GeCu₂S₂ (space group P3̄m1), (0001) slab by ML-DFT-r2SCAN → surface energy 0.2 J m-2
AgTbBaS₃ (space group C2/m), (110) slab by ML-r²SCAN+rVV10 → surface energy 0.7 J m-2
KLuCoO3 (space group Cmcm), (010) surface by ML-r²SCAN+rVV10 → surface energy 0.5 J m-2
scandium zirconate (space group P1), (011̄) slab by ML-DFT-r2SCAN → surface energy 1.2 J m-2
CrAgF₆ (space group R3̄), (010) slab by ML-r²SCAN+U+rVV10 → surface energy 0.3 J m-2
TeSeO (space group P-1), (10-1) surface by ML-r²SCAN+rVV10 → surface energy 0.3 J m-2
AsTe₃ (space group P3̄m1), (112̄1) slab by ML-r²SCAN+rVV10 → surface energy 0.3 J m-2
MoRh₅ (space group C2/m), (201̄) slab by ML-DFT-r2SCAN → surface energy 2.5 J m-2
CdBe₂MgSi₄N₈ (space group I4̄), (132) slab by ML-DFT-r2SCAN → surface energy 2.3 J m-2
Ti₁₆Pd₇Zr₆ (space group Fm3̄m), (111) slab by ML-DFT-PBEsol → surface energy 2.0 J m-2
Zn₁₅Si₅SnIr₁₈Pd₄ (space group P4mm), (101) slab by ML-DFT-r2SCAN → surface energy 1.9 J m-2
SnFe₃Si (space group P6̄m2), (202̄1) slab by ML-DFT-PBEsol → surface energy 1.7 J m-2